Surrogate-model predictions

α-Al2O3 (space group R-3c), C on O's site next to Sb on Al's site
functional: ML-estimated HSE06
association energy (energy cost of separating the pair) for neutral defects: 4.36 eV